Learned estimates of DFT results for materials that may not exist (not calculations):

ML-DFT (r2SCAN) run on ZrNiAl3 (Pnma) finished: elastic constant C11 = 222 GPa